These calculated values have been blurred a little, so none is exact

Q: What does approximate HSE06 give for Ga on Zr's site next to Si on Zr's site in monoclinic ZrO2 (P21/c)?
A: The binding energy (positive if they attract) (Ga_Zr(-1) + Si_Zr(0) → Ga_Zr–Si_Zr(-1)) is 0.12 eV.

Q: What does approximate HSE06 give for F on O's site next to a vacancy of O in θ-Al2O3 (remark: at or just beyond a band edge in HSE06)?
A: The -1/-2 transition level relative to the CBM (downward) is -0.2 eV.

Q: What does approximate HSE06 give for Mg on Si's site next to a vacancy of Si in 4H-SiC (remark: Mg_Si–v_Si(+2) can rearrange into a lower defect; Mg_Si–v_Si can rearrange into a lower defect; at or just beyond a band edge in HSE06)?
A: The +2/+1 charge-state transition energy above the VBM is 0.5 eV.

Task: estimate the approximate HSE06 result for Ta on the Hf site in ferroelectric orthorhombic HfO2 (remark: some electrons of Ta_Hf(-3) may be the host's own; some electrons of Ta_Hf(-4) may be the host's own).
Answer: transition level above valence band (-3/-4) 5.54 eV

Q: What does approximate HSE06 give for Si on C's site next to interstitial H in cubic diamond (C)?
A: The complex binding energy, Si_C(0) + H_i(+1) → Si_C–H_i(+1) is 0.29 eV.

Task: estimate the approximate HSE06 result for the nearest-neighbour configuration of a vacant Ge site and one P atom in place of a host Ge atom in Ge-I.
Answer: ε(0/-1) referenced to the valence band edge 0.28 eV

Task: estimate the approximate HSE06 result for Fe on Ga's site next to interstitial Li in α-GaN.
Answer: ε(+1/0) − E_V 1.8 eV

Task: estimate the approximate HSE06 result for a missing O atom beside a C atom occupying an O site in Hf0.5Zr0.5O2 in hafnia's polar orthorhombic form, with Hf and Zr in alternate (001) planes.
Answer: binding energy of the pair in charge state -4 0 eV

Q: What does approximate HSE06 give for As in place of one Ga atom paired with Mg in place of one Ga atom in zinc-blende GaAs?
A: The 0/-1 thermodynamic level (from VBM) is 1.14 eV.

Q: What does approximate HSE06 give for interstitial H beside N substituting for O in sinoite (Si2N2O)?
A: The transition level above valence band (0/-2) is 5.16 eV.

Task: estimate the approximate HSE06 result for S on Si's site next to Zn on Si's site in diamond cubic Si (Fd-3m).
Answer: binding energy, neutral complex from neutral partners 3.22 eV

Q: What does approximate r2SCAN give for the -1 state of interstitial P atoms in bixbyite Sc2O3?
A: The hopping barrier for long-range diffusion (in all three dimensions) is 0.93 eV.